Estimates for ideal, clean interfaces

compound, theory, remark, work of separation [J/m²]
FeNi₃(110) with a CoGe₂(110) overlayer, estimated r2SCAN+rVV10, -, 3.91
Bi₂Ir₂O₇(100) with a NbSb₂(20-1) overlayer, estimated r2SCAN+rVV10, -, 1.41
Pm-3m Ti3InN(110) on Pm-3m HoHg(110), estimated r2SCAN+rVV10, -, 2.95
RuB₂(100) with a MnGa(001) overlayer, estimated r2SCAN+rVV10, -, 3.95
P63/mmc Mg(0001) on I222 Ag2BaSnS4(010), estimated r2SCAN+rVV10, this method failed a lab check: work of separation, 0.98
LuIr₂(100) with a MnPd(101) overlayer, estimated r2SCAN+rVV10, -, 3.8
NaCl(100) with a cubic TaN(100) overlayer, estimated r2SCAN+rVV10, this method failed a lab check: work of separation, 0.35
HfSiO₄(101) with a MgCl₂(0001) overlayer, estimated r2SCAN+rVV10, -, 0.42
Cmcm NiB(111) on P4/mmm NbRu(101), estimated r2SCAN+rVV10, -, 4.51
DyH₂(111) with a Ta(110) overlayer, estimated r2SCAN+rVV10, -, 2.53
MgCN₂(01-12) with an Y₆WO₁₂(01-12) overlayer, estimated r2SCAN+rVV10, -, 1
CaSb₂O₆(10-11) with a RbHoS₂(0001) overlayer, estimated r2SCAN+rVV10, -, 0.41